Estimates for ideal, clean interfaces

CuGaS2(103) with a HoTl(110) overlayer | ML-estimated r2SCAN+rVV10 (remark: this method failed a lab check: work of separation) | ideal work of separation (W_sep) 2 J m⁻²
YCu5(0001) with a Bi3Se4(0001) overlayer | ML-estimated r2SCAN+rVV10 | ideal work of separation (W_sep) 2 J m⁻²
BaI2(100) with a TcP3(100) overlayer | ML-estimated r2SCAN+rVV10 | ideal work of separation (W_sep) 0.6 J m⁻²
Y2GeO5(110) with an Ir(111) overlayer | ML-estimated r2SCAN+rVV10 (remark: this method failed a lab check: work of separation) | ideal work of separation (W_sep) 1.7 J m⁻²
HgIn(11-20) with a Ni3Sn4(001) overlayer | ML-estimated r2SCAN+rVV10 | ideal work of separation (W_sep) 1.5 J m⁻²
Pnma Cr3C2(001) on Fm-3m Au(111) | ML-estimated r2SCAN+rVV10 | ideal work of separation (W_sep) 3 J m⁻²
Cs2PtC2(11-20) with a Lu2Si2O7(110) overlayer | ML-estimated r2SCAN+rVV10 | ideal work of separation (W_sep) 0.6 J m⁻²
V(110) with a PdAs2(110) overlayer | ML-estimated r2SCAN+rVV10 | ideal work of separation (W_sep) 3.7 J m⁻²
Ag2BaSnS4(001) with a TmAu(110) overlayer | ML-estimated r2SCAN+rVV10 (remark: this method failed a lab check: work of separation) | ideal work of separation (W_sep) 1.8 J m⁻²
MoSe2(0001) with a ZrTe(11-20) overlayer | ML-estimated r2SCAN+rVV10 (remark: this method failed a lab check: work of separation) | ideal work of separation (W_sep) 0.4 J m⁻²
PdCoO2(0001) with a ThSe(100) overlayer | ML-estimated r2SCAN+rVV10 | ideal work of separation (W_sep) 4.9 J m⁻²
GdAlO3(001) with a Lu2Si2O7(010) overlayer | ML-estimated r2SCAN+rVV10 | ideal work of separation (W_sep) 1.6 J m⁻²
LuPO4(100) with a Bi2O2Te(101) overlayer | ML-estimated r2SCAN+rVV10 | ideal work of separation (W_sep) 0.4 J m⁻²
MgAs4(100) with an YGe3(010) overlayer | ML-estimated r2SCAN+rVV10 (remark: this method failed a lab check: work of separation) | ideal work of separation (W_sep) 1.7 J m⁻²
YPt2(111) with a LuIr2(111) overlayer | ML-estimated r2SCAN+rVV10 | ideal work of separation (W_sep) 5.1 J m⁻²
LiC(101) with an AlGaAs2(100) [zincblende (110)] overlayer | ML-estimated r2SCAN+rVV10 | ideal work of separation (W_sep) 0.7 J m⁻²
tetragonal ZrO2(100) with a Bi2SiO5(100) overlayer | ML-estimated r2SCAN+rVV10 | ideal work of separation (W_sep) 1.6 J m⁻²
CaSnF6(01-12) with a 4H SiC(10-10) overlayer | ML-estimated r2SCAN+rVV10 | ideal work of separation (W_sep) 2.7 J m⁻²
FeAs2(010) with a Pd(110) overlayer | ML-estimated r2SCAN+rVV10 (remark: this method failed a lab check: work of separation) | ideal work of separation (W_sep) 3.4 J m⁻²
RuSi(110) with a Ru7B3(11-20) overlayer | ML-estimated r2SCAN+rVV10 (remark: this method failed a lab check: work of separation) | ideal work of separation (W_sep) 4.7 J m⁻²
RbNdO2(10-14) with a Co2MnGe(111) overlayer | ML-estimated r2SCAN+rVV10 (remark: this method failed a lab check: work of separation) | ideal work of separation (W_sep) 1.5 J m⁻²
BaNiO3(10-10) with a Nb4AlC3(0001) overlayer | ML-estimated r2SCAN+rVV10 (remark: this method failed a lab check: work of separation) | ideal work of separation (W_sep) 3.5 J m⁻²
CaF2(110) with a Sr2NI(10-11) overlayer | ML-estimated r2SCAN+rVV10 | ideal work of separation (W_sep) 0.4 J m⁻²
LiGa(111) with a ZrGe2(010) overlayer | ML-estimated r2SCAN+rVV10 | ideal work of separation (W_sep) 1.4 J m⁻²